Compound, Space group, System, Theory, Remark, Result
VPO₄F, #2, -, ML-r²SCAN+U, -, formation energy per atom -2.55 eV per atom
1L WSi₂N₄ in contact with nickel(100), -, -, ML-r²SCAN+rVV10 with HSE06 band edges, this method failed a lab check, n-type barrier height 0.42 eV
Si₀.₇₉Nb₀.₂₁O₁.₁₆₄N₀.₆₂₇ glass, -, -, ML-r²SCAN+rVV10, a learned potential made the glass, material density 3.17 g/cm³
BaMgO₂ (barium magnesium oxide), #63, "interstitial O (Oᵢ) diffusion, ion charge: -2, path: the easiest", ML-HSE06 on a learned potential's paths, -, migration energy barrier 0.84 eV
CaMgSc₄O₈ (calcium magnesium scandium oxide), #11, -, ML-DFT-HSE06, -, optical dielectric constant 3.82
CuCaSiS₃, #62, -, ML-DFT-HSE06, -, estimated band gap Eg 2.79 eV
"amorphous zirconia with a Fe₃Ca metal gate, interfacial oxygen 2 nm⁻²", -, -, ML-DFT-r2SCAN, a learned potential made the glass; this method failed a lab check, effective metal work function 3.59 eV
BL NbSiSe, -, -, ML-r²SCAN+rVV10, this method failed a lab check, ideal work of separation 0.397 J/m^2